A fitted model's guesses for real and hypothetical materials:

| crystal | functional | remark | interfacial cleavage energy [J/m²] |
|---|---|---|---|
| Mo(110)/SiC(11−20) (4H type) | ML-r2SCAN+rVV10 | this method failed a lab check | 3.92 |
| CoAl(110)/TaN(110) (rock salt type) | ML-r2SCAN+rVV10 | this method failed a lab check | 3.75 |
| Mo(110) on LaInO3(010) (orthorhombic perovskite structure) | ML-r2SCAN+rVV10 | this method failed a lab check | 3.09 |
| Ta(110) on K-ended KMgF3(001) (cubic perovskite structure) | ML-r2SCAN+rVV10 | this method failed a lab check | 0.35 |